Surrogate-model predictions

Zr5Ge3(10-10) grown on HgCdTe2(100) [zincblende (110)] by ML-r2SCAN+rVV10 (remark: this method failed a lab check: work of separation) -> interfacial work of separation 2.27 J/m²
Fm-3m Ag(110) on I4/mmm Sr2ZnN2(110) by ML-r2SCAN+rVV10 (remark: this method failed a lab check: work of separation) -> interfacial work of separation 1.1 J/m²
Ti2O3(11-20) grown on BeSiN2(100) by ML-r2SCAN+rVV10 (remark: this method failed a lab check: work of separation) -> interfacial work of separation 2.91 J/m²
Pm-3m Sr3SnO(110) on P6/mmm VB2(10-12) by ML-r2SCAN+rVV10 -> interfacial work of separation 1.65 J/m²
Pmmn Ag3Sn(100) on Fm-3m TiN(100) by ML-r2SCAN+rVV10 -> interfacial work of separation 1.17 J/m²
β-W(111) grown on Tc(0001) by ML-r2SCAN+rVV10 -> interfacial work of separation 6.06 J/m²
CrB4(101) grown on ZrRu(110) by ML-r2SCAN+rVV10 -> interfacial work of separation 4.03 J/m²
Cd(0001) grown on Ti5Si3(10-10) by ML-r2SCAN+rVV10 -> interfacial work of separation 2.33 J/m²
P-4m2 InGaAs2(001) [zincblende (100)] on Pnnm OsP2(101) by ML-r2SCAN+rVV10 -> interfacial work of separation 1.7 J/m²
OsSb2(010) grown on MoSe2(0001) by ML-r2SCAN+rVV10 -> interfacial work of separation 0.34 J/m²
TaN(11-20) [P-6m2] grown on ZrPtGe(101) by ML-r2SCAN+rVV10 -> interfacial work of separation 3.13 J/m²
Pm-3m VTc(110) on R-3m CuAlO2(01-12) by ML-r2SCAN+rVV10 (remark: this method failed a lab check: work of separation) -> interfacial work of separation 1.76 J/m²